Formula	Symmetry	Functional	Energy of zero-point lattice vibrations [meV/atom]
Cr6In4Mg7S22	P2/c, #13	ML-r²SCAN	43.5
CaAu3Sb3	Pmmn	ML-r²SCAN	17.5